Estimates from a network trained on simulations for possibly hypothetical materials (not calculations):

[ML-LDA] Nb4AuAlC2 (P-6m2), (11-20) surface: surface energy = 2.54 J/m²
[ML-r2SCAN] AuWB(010) slab (Cmcm): surface energy = 1.20 J/m²
[ML-r2SCAN] Li3Gd(BO3)2(101) slab (P2_1/c): surface energy = 0.76 J/m²
[ML-r2SCAN+rVV10] Na2HgSe2 (P21/c), (100) surface: surface energy = 0.33 J/m²
[ML-r2SCAN] germanium dioxide(210) slab (Fd-3m): surface energy = 1.19 J/m²
[ML-r2SCAN] Ta5GaNi4(110) slab (P4/m): surface energy = 2.56 J/m²
[ML-r2SCAN] Ca2Zr4Ta4C9 (R-3m), (0001) surface: surface energy = 0.77 J/m²
[ML-r2SCAN+rVV10] SrSn8 (P-3m1), (0001) surface: surface energy = 0.67 J/m²